Surrogate-model predictions

Calculations on O on As's site next to Se on As's site in zinc-blende GaAs with ML-predicted HSE06 (remark: shallow levels aren't counted) yield a +2/0 charge-state transition energy above the VBM of 0.54 eV.